Values estimated by a neural network for known or invented materials:

We ran ML-DFT-r2SCAN on Ni4MnTa in Imm2 and found that its estimated energy gap is 0.00 eV.